Predictions of a model fitted to DFT for known or invented materials.

At the ML-r2SCAN+rVV10 with HSE06 band edges level, KF(100) on Mg₂Si(111) shows a VBO (KF − Mg₂Si) of -6.89 eV.
According to ML-HSE06, LaFe2H6 [Pmm2] has a predicted energy band gap of 0.33 eV.